Properties predicted by machine learning for materials that may not exist (not first-principles results)

ML-r²SCAN gives Dy3Y2Se7 (C2/m) a bulk modulus of 68 GPa.
ML-GGA-PBEsol gives hexagonal Zr3Li3C5 (P63/mmc) a bulk modulus of 148 GPa.
ML-r²SCAN predicts that triclinic Y4Zn4Co7Ni (P1) has a bulk modulus of 103 GPa.
ML-r2SCAN+rVV10 gives monoclinic In3Te4AuSe2 (C2/m) a bulk modulus of 23 GPa.
ML-GGA-PBEsol predicts that monoclinic V3Ag (C2/m) has a bulk modulus of 163 GPa.
ML-r²SCAN predicts that Al4CON2 (Pmn21) has a bulk modulus of 189 GPa.
ML-r²SCAN gives tetragonal Sc2MgY (P4/mmm) a bulk modulus of 47 GPa.
ML-r²SCAN predicts that orthorhombic RhPt3Cu4 (Pnma) has a bulk modulus of 213 GPa.
ML-r²SCAN predicts that rhombohedral YSc2MgRh4 (R-3m) has a bulk modulus of 135 GPa.
ML-r²SCAN predicts that CaSbO2F (P21/m) has a bulk modulus of 45 GPa.
ML-r2SCAN+rVV10 predicts that tetragonal TiSiS4 (I-4) has a bulk modulus of 20 GPa.
ML-r2SCAN+rVV10 predicts that monoclinic ScPtGe2As5 (C2/m) has a bulk modulus of 81 GPa.
ML-r²SCAN predicts that rhombohedral Na2Sr(SeO4)2 (R-3m) has a bulk modulus of 53 GPa.
ML-r²SCAN gives rhombohedral Ba4Cu (R-3m) a bulk modulus of 10 GPa.
ML-r2SCAN+rVV10 gives tetragonal trinickel silicide (I4/mcm) a bulk modulus of 238 GPa.
ML-r²SCAN gives monoclinic Mo2Ga21B7 (P21/m) a bulk modulus of 99 GPa.